Estimated by a model fitted to DFT

[ML-HSE06] m-hafnium oxide, O(Hf)–K(i) complex (remark: shallow levels aren't counted): transition level above valence band (+3/+2) = 0.68 eV
[estimated r2SCAN] TaC (space group Fm-3m), Sr migration by the vacancy mechanism, rock-salt, on C's site, paired with a vacancy of C: migration barrier = 4.25 eV
[surrogate HSE06] 4H-silicon carbide, Se on the C site next to vanadium on the Si site: binding energy (positive if they attract) (Se_C(+2) + vanadium_Si(0) → Se_C–vanadium_Si(+2)) = 0.93 eV
[ML-HSE06] hexagonal La2O3 (space group P-3m1), interstitial Fe next to interstitial Ni (remark: shallow levels aren't counted): transition level above valence band (+4/+3) = 1.98 eV
[surrogate HSE06] zinc oxide, Li(Zn)–Y(Zn) complex: binding energy (positive if they attract) (between neutral defects) = 3.01 eV
[ML-HSE06] rutile tin dioxide (space group P4_2/mnm), Ti(Sn)–V(Sn) complex (remark: shallow levels aren't counted): transition level above valence band (-1/-3) = 2.28 eV
[surrogate HSE06] CuAu-I ordered InGaAs2 (space group P-4m2), Be(Ga)–Fe(Ga) complex, ordered alloy structure (remark: shallow levels aren't counted): transition level above valence band (0/-1) = 0.12 eV
[estimated HSE06] cubic boron arsenide, Co(i)–Li(i) complex (remark: shallow levels aren't counted): transition level above valence band (+1/0) = 1.67 eV
[ML-HSE06] bixbyite indium oxide, Li(In)–Zn(In) complex: binding energy (positive if they attract) (Li_In(+1) + Zn_In(0) → Li_In–Zn_In(+1)) = 1.4 eV
[ML-estimated r2SCAN] rutile germanium dioxide, vacancy-assisted diffusion of substitutional In on Ge sites, 5- charge state: migration barrier = 2.51 eV
[surrogate HSE06] zinc blende ZnS (space group F-43m), Cu(Zn)–O(i) complex (remark: shallow levels aren't counted): transition level above valence band (0/-1) = 1.01 eV
[ML-HSE06] quartz (silica) (space group P3_221), K(Si)–Sn(Si) complex: binding energy (positive if they attract) (K_Si(-2) + Sn_Si(0) → K_Si–Sn_Si(-2)) = 0.42 eV
[surrogate HSE06] BN (space group F-43m), vacancy of B next to interstitial Co (remark: shallow levels aren't counted): transition level above valence band (+1/0) = 1.67 eV
[ML-estimated HSE06] aluminum nitride, O(N)–O(i) complex (remark: shallow levels aren't counted): transition level above valence band (+1/-1) = 2.04 eV
[ML-HSE06] indium phosphide, As(P)–Zn(In) complex: binding energy (positive if they attract) (between neutral defects) = 0.22 eV
[ML-estimated HSE06] bixbyite scandium oxide, N hopping between interstitial positions, 1- charge state: migration barrier = 1.65 eV
[ML-HSE06] monoclinic zirconia, Na(Zr)–Sc(Zr) complex: binding energy (positive if they attract) (Na_Zr(-1) + Sc_Zr(-1) → Na_Zr–Sc_Zr(-2)) = 0.19 eV
[surrogate HSE06] diamond cubic Si (space group Fd-3m), Al on Si's site next to Au on Si's site (remark: shallow levels aren't counted): transition level below conduction band (+1/0) = 1.01 eV
[surrogate r2SCAN] iridium, vacancy-assisted diffusion of substitutional Hf on Ir sites: migration barrier = 2.51 eV
[estimated HSE06] α-Al2O3 (space group R-3c), Be on Al's site next to Hf on Al's site (remark: shallow levels aren't counted): transition level above valence band (+1/0) = 0.74 eV
[ML-estimated HSE06] rhombohedral perovskite lanthanum aluminate, Fe(La)–Sn(Al) complex (remark: shallow levels aren't counted): transition level above valence band (-1/-2) = 4.9 eV
[estimated HSE06] gallium nitride, Fe(i)–Ga(i) complex: binding energy (positive if they attract) (Fe_i(0) + Ga_i(+1) + e⁻ → Fe_i–Ga_i(0)) = 0.96 eV
[estimated HSE06] cubic yttrium oxide, Ta(Y)–W(Y) complex (remark: shallow levels aren't counted): transition level above valence band (+1/0) = 4.63 eV
[surrogate HSE06] cubic diamond (carbon), As(C)–Na(i) complex: binding energy (positive if they attract) (As_C(+1) + Na_i(+1) → As_C–Na_i(+2)) = -1.29 eV